Estimates, from a fitted model

# ML-estimated second-order elastic constant C11 [gigapascals]; ML-estimated thermal conductivity k [W/(m K)]; ML-estimated formation enthalpy [eV/atom]
CeCdS4 | 101, 1.49, -1.31
Eu0.08Ba0.92 | 15.1, 1.99, -0.04
Mg0.92Ga0.5B1.5O4 | 305, 7.3, -2.81
VRuO4 | 334, 7.8, -1.78
Ho0.6Dy0.4I3 | 31.9, 0.64, -1.58
MnZrAsPt5 | 266, 8.5, -0.75
Al6Si4O17 | 257, 9.0, -3.34
Li2PtCl6 | 39.6, 1.56, -1.28
NaGe5 | 89, 10.7, -0.04
Mn2Ga6NiS12 | 88, 3.08, -0.92
Ta0.52W0.48 | 371, 80, -0.10
HoBiSe2O | 138, 1.37, -1.75
Co3Ge | 281, 25.4, -0.13
Zn4Ta2O9 | 231, 3.33, -2.42
Mg0.98Cd0.02O2H2 | 157, 14.2, -1.90
Rb3TlH6 | 27.0, 1.14, -0.19
Sn0.94Sb0.06O2 | 288, 44.4, -1.97
Cs2ScAgF6 | 80, 0.81, -3.19
HoCrNb | 129, 6.9, 0.03
V0.43Ta0.57 | 254, 19.5, -0.04
KSnCl3 | 23.6, 0.63, -1.58
NbAlInRu | 249, 13.1, -0.38
CS | 7.0, 7.1, 0.37
InAsO4 | 189, 10.6, -1.69
F2 | 6.3, 2.33, -0.22
Nb4Ni2O14Si | 275, 2.29, -2.61
ZrSiNi | 281, 8.9, -0.94
RbNi | 23.1, 12.7, 0.17
Zn0.85Ni0.15 | 183, 68, -0.18
AgBiTeSe | 83, 0.462, -0.25
HfTi3Si4 | 280, 18.2, -0.81
Ag2Bi2F17PdRb7 | 63, 0.58, -2.39